Ba4Sr2Nb3O15 in C2221 by ML-r²SCAN -> largest longitudinal e 0.2 C/m²
Ca2SnGeN4 in Pmn21 by ML-r²SCAN -> largest longitudinal e 1.6 C/m²
BaZn3O4 in Cm by ML-r²SCAN -> largest longitudinal e 1.2 C/m²
ScGe2PO8 in I-4m2 by ML-r²SCAN -> largest longitudinal e 0.3 C/m²
Zn4BeTe5 in I-4 by ML-r²SCAN+rVV10 and r²SCAN -> largest longitudinal e 0.1 C/m²
monoclinic YAl₂N₃ in Cm, monoclinic by ML-r²SCAN -> largest longitudinal e 1.9 C/m²
cubic LiGaRh₄O₈ in F4̄3m, cubic by ML-r²SCAN -> largest longitudinal e 0.1 C/m²
monoclinic AgMgAlSe₃ in Cm, monoclinic by ML-r²SCAN+rVV10 and r²SCAN -> largest longitudinal e 0.3 C/m²